Machine-learning estimates, not calculations

a Sr (10-11)/ThRh₃ (100) junction was studied in ML-r2SCAN+rVV10, where its interfacial work of separation equals 2.8 J m⁻².
Within ML-r2SCAN+rVV10, a Mo (100)/PbSe (110) junction (remark: this method failed a lab check: work of separation) is found to have an interfacial work of separation of 2.3 J m⁻².
Within ML-r2SCAN+rVV10, Fm-3m Al(100) on Pm-3m ThRh3(100) is found to have an interfacial work of separation of 6.4 J m⁻².
P21/m In6S7(001) on P-3m1 SrMg2N2(10-11) was studied in ML-r2SCAN+rVV10, where its interfacial work of separation equals 0.5 J m⁻².
Ni (111) in contact with YAlO₃ (100) (orthorhombic perovskite type) was studied in ML-r2SCAN+rVV10 (remark: this method failed a lab check: a work of adhesion's change between two substrates), where its interfacial work of separation equals 1.5 J m⁻².
Within ML-r2SCAN+rVV10, Fm-3m Al(111) on P-3m1 Li2CeP2(10-11) (remark: this method failed a lab check: work of separation) is found to have an interfacial work of separation of 1.1 J m⁻².
Within ML-r2SCAN+rVV10, Sr(111) on YVO4(100) (zircon structure) (remark: this method failed a lab check: a work of adhesion's change between two substrates) is found to have an interfacial work of separation of 1.3 J m⁻².
Within ML-r2SCAN+rVV10, I4/mmm TiH2(101) on Cmc21 Mg2PN3(100) (remark: this method failed a lab check: work of separation) is found to have an interfacial work of separation of 1.3 J m⁻².
Within ML-r2SCAN+rVV10, a PtSn (10-10)/Ru (10-10) junction is found to have an interfacial work of separation of 3.4 J m⁻².
a hexagonal BN (0001)/KNO₃ (11-20) junction was studied in ML-r2SCAN+rVV10, where its interfacial work of separation equals 0.3 J m⁻².
Within ML-r2SCAN+rVV10, Sr (001) in contact with ZnGa₂O₄ (001) (spinel type) (remark: this method failed a lab check: a work of adhesion's change between two substrates) is found to have an interfacial work of separation of 1.7 J m⁻².
Within ML-r2SCAN+rVV10, Cr(110) on Cu2O(111) (cuprite structure) (remark: this method failed a lab check: a work of adhesion's change between two substrates) is found to have an interfacial work of separation of 3 J m⁻².